Machine-learning estimates, not calculations

[estimated HSE06] AlN, Li_Al-Sn_Al associate (remark: shallow levels aren't counted): ε(2+/+) − Ev = 0 eV
[surrogate HSE06] monoclinic HfO2 in P21/c, interstitial Co next to interstitial O: complex binding energy for neutral defects (energy released on pairing) = 3.4 eV
[ML-predicted HSE06] ZnTe in F-43m, Ga on Zn's site next to Si on Te's site: complex binding energy for Ga_Zn⁺ + Si_Te⁰ → (Ga_Zn–Si_Te)⁺ (energy released on pairing) = 0.38 eV
[surrogate HSE06] La2O3 in P-3m1, No. 164, As–vacancy pair moving on the O sublattice, hexagonal, +1 charge state: migration barrier = 1.98 eV
[estimated HSE06] θ-Al2O3 in C2/m, W on Al's site next to interstitial Cu: complex binding energy for W_Al⁻ + Cu_i⁻ → (W_Al–Cu_i)²⁻ (energy released on pairing) = 1.39 eV
[ML-r2SCAN] Co in P63/mmc, No. 194, As–vacancy pair moving on the Co sublattice, hcp: migration barrier = 0.79 eV
[ML-estimated HSE06] 2H-WS2, C_S-Li_W associate: complex binding energy for Fermi energy at the valence band edge (energy released on pairing) = 1.55 eV
[ML-predicted HSE06] ceria (CeO2), Sn_Ce-Ti_Ce associate: complex binding energy for Sn_Ce⁰ + Ti_Ce²⁺ → (Sn_Ce–Ti_Ce)²⁺ (energy released on pairing) = 0.52 eV
[ML-estimated HSE06] Si2N2O in Cmc21, No. 36, F_O-Ni_i associate (remark: shallow levels aren't counted): ε(+/-) − Ev = 3.79 eV
[ML-estimated HSE06] zinc-blende GaP in F-43m, Hf on Ga's site next to a vacancy of P (remark: shallow levels aren't counted): acceptor ionization energy (0/-) = 1.49 eV
[ML-HSE06] rutile TiO2 in P42/mnm, No. 136, Y_Ti-Cr_i associate: complex binding energy for neutral defects (energy released on pairing) = 2.94 eV
[surrogate HSE06] rhombohedral LaAlO3 in R-3c, No. 167, Sc_Al-Fe_i associate: complex binding energy for Fermi energy at mid-gap (energy released on pairing) = 0.21 eV
[ML-predicted HSE06] GaSb, interstitial O diffusion, -2 charge state: migration barrier = 1.62 eV
[surrogate HSE06] wurtzite GaN in P63mc, Sc on Ga's site next to interstitial N: complex binding energy for Fermi energy at the conduction band edge (energy released on pairing) = 0.68 eV
[ML-HSE06] α-quartz SiO2 in P3221, P on O's site next to Sc on Si's site (remark: shallow levels aren't counted): Ec − ε(2+/+) = 5.76 eV
[ML-estimated HSE06] zinc-blende SiGe in F-43m, H on Ge's site next to interstitial Na, an ordered alloy: complex binding energy for H_Ge⁻ + Na_i⁺ + e⁻ → (H_Ge–Na_i)⁻ (energy released on pairing) = 0.7 eV
[ML-HSE06] InGaZnO4 in P2/m, Ca on Zn's site next to Li on Zn's site, an ordered alloy (remark: shallow levels aren't counted): donor ionization energy (+/0) = 2.67 eV
[estimated HSE06] Si, Bi_Si-Pd_Si associate: complex binding energy for Fermi energy at mid-gap (energy released on pairing) = 0.28 eV
[ML-predicted HSE06] GaAs, Be_Ga-La_Ga associate: complex binding energy for neutral defects (energy released on pairing) = 0.21 eV
[ML-r2SCAN] BeO in P63mc, Cu migration by the vacancy mechanism, wurtzite, on Be's site, paired with a vacancy of Be, charge -2: migration barrier = 1.85 eV
[ML-predicted HSE06] 4H-SiC, Ga_Si-Co_i associate: complex binding energy for Ga_Si⁻ + Co_i⁰ → (Ga_Si–Co_i)⁻ (energy released on pairing) = 0.25 eV
[estimated HSE06] monoclinic ZrO2, Fe_Zr-Cl_i associate: complex binding energy for Fe_Zr²⁻ + Cl_i⁰ → (Fe_Zr–Cl_i)²⁻ (energy released on pairing) = 0.71 eV
[ML-estimated HSE06] zinc-blende InP in F-43m, Al on In's site next to Mg on In's site: complex binding energy for Al_In⁰ + Mg_In⁻ → (Al_In–Mg_In)⁻ (energy released on pairing) = -0.01 eV
[ML-predicted HSE06] beta-Si3N4 in P63/m, No. 176, Ga_Si-Sr_Si associate (remark: shallow levels aren't counted): ε(2-/3-) − Ev = 2.96 eV